Estimates, from a fitted model

Table. ML-estimated bandgap [eV].
Ba3Pr2(PS4)4, 3.37
RbSn2Cl0.63Br4.37, 3.20
CrIO, 1.71
lanthanum thulium vanadium oxide LaTmV2O8, 3.44
chromium lithium tin oxide CrLi2SnO6, 2.29
NaCs2BiBr6, 2.63
manganese indium europium sulfide MnIn2EuS5, 1.73
CaGa0.2In0.8AlSe4, 2.75
K6Zn9Sb2Te15, 1.27
erbium thulium iron oxide Er0.8Tm0.2FeO3, 2.01
cesium rubidium beryllium chloride Cs1.92Rb0.08BeCl4, 7.54
RbYbBe2Te2S2, 1.86
MgSnAs2, 1.11
Ca2BaGe2O7, 5.03
Ba2NdAlSe5, 2.51
Fe3S3O2 (I4/mmm), 1.05
K3Ge7Bi3Se20, 1.58
MnCr2Se4, 1.13
Rb2Na2ErFeO5, 2.67
Na2AgSb0.7P0.3S3, 2.38
BiOsSe, 0.29
cesium vanadium telluride Cs3VTe4, 1.39
SnS0.1Te0.9, 0.27
strontium palladium sulfide Sr4PdS6, 1.62